{"formula": "hexagonal SrFe4O7", "sg": "P63/mmc, hexagonal", "xc": "ML-r²SCANh", "static dielectric constant κ": 19.9}